Estimated by a model fitted to DFT

Pnnm RuP2(010) on I4/mmm Ca2ZnN2(001)
functional: ML-predicted r2SCAN+rVV10
work of separation W_sep: 0.84 J/m^2

V3Sn (100) with a CoB (001) overlayer
functional: ML-predicted r2SCAN+rVV10
work of separation W_sep: 4.97 J/m^2

Al (110) with a PaN (111) overlayer
functional: ML-predicted r2SCAN+rVV10
work of separation W_sep: 2.76 J/m^2

Fm-3m GeTe(111) on R-3m Bi2Te3(0001)
functional: ML-predicted r2SCAN+rVV10
work of separation W_sep: 0.42 J/m^2

RbHgF3 (110) with a CuAlSe2 (110) overlayer
functional: ML-predicted r2SCAN+rVV10
work of separation W_sep: 1.38 J/m^2

Ti5Te4 (100) with a Ta6S (001) overlayer
functional: ML-predicted r2SCAN+rVV10
work of separation W_sep: 1.84 J/m^2

Sr3Ti2O7 (001) with a Cu2CdSnTe4 (001) overlayer
functional: ML-predicted r2SCAN+rVV10
work of separation W_sep: 0.51 J/m^2

tetragonal YSi2 (103) with a MnIr (110) overlayer
functional: ML-predicted r2SCAN+rVV10
work of separation W_sep: 4.03 J/m^2